Surrogate-model predictions

compound	case	theory	migration barrier [eV]
rock-salt MgO	Y_Mg–V_Mg complex carrying total charge -1	ML-estimated r2SCAN	2.93